A fitted model's guesses for known or invented materials (not first-principles results):

Within ML-r2SCAN+U shifted to the HSE06 gap, GdBaO4 [Cmcm] is found to have a refractive index at 589 nm (along c) of 2.22. the Ag(111) [Fm$\bar{3}$m]/SrTiO$_{3}$(100) [Pm$\bar{3}$m] interface was studied in ML-r2SCAN+rVV10, where its interface dipole equals 0.56 eV. Co$_{3}$BeSi$_{4}$ [R$\bar{3}$m] was studied in ML-DFT-r2SCAN, where its wavelength (dip in reflectance) equals 486 nm. BaAg10Zn2 [Fmmm] was studied in ML-DFT-r2SCAN, where its volume equals 19.2 Å³/atom. CaCoIr [P4/nmm] was studied in ML-DFT-r2SCAN, where its daylight through a 10 nm film equals 23.3 %. Within ML-DFT-r2SCAN, AlAu$_{3}$ [P3$_{1}$] is found to have an elastic constant (C11) of 187 GPa. Sr$_{2}$PdZrO$_{6}$ [P2$_{1}$/c] was studied in ML-r2SCAN shifted to the HSE06 gap, where its refractive index at long wavelengths equals 2.28. Within ML-DFT-r2SCAN, LaGaCu$_{2}$Ag$_{9}$Pd$_{15}$Au$_{13}$ [Imm2] is found to have a rms Fermi velocity of 6.42 ×10⁵ m/s. TcRuGeAs$_{3}$ [Pm] was studied in ML-r2SCAN+rVV10, where its density equals 8.34 g/cm³. the Ag(100) [Fm$\bar{3}$m]/Y$_{3}$B$_{5}$O$_{12}$(100) [Ia$\bar{3}$d] interface, fit 3 was studied in ML-r2SCAN+rVV10, where its shortest distance across equals 2.28 Å. NbTaMn [Pmma] was studied in ML-DFT-r2SCAN, where its elastic constant (C11) equals 374 GPa. RbMgCl$_{3}$ [Pnma] was studied in ML-DFT-HSE06, where its refractive index equals 1.638. HfTa3V2 [Pmmm] was studied in ML-DFT-r2SCAN, where its reflectance (550 nm) equals 53.2 %. Within ML-DFT-r2SCAN, Tb$_{2}$TlGa$_{2}$Ni [P$\bar{1}$] is found to have a universal anisotropy index of 0.53. Nb$_{14}$V$_{2}$Fe$_{3}$Ni$_{18}$Rh$_{3}$ [P3m1] was studied in ML-DFT (LDA), where its largest atomic moment equals 1.48 μB. Within ML-DFT-r2SCAN, Y$_{3}$GaO$_{6}$ [R$\bar{3}$] is found to have a mean phonon frequency of 331 cm-1.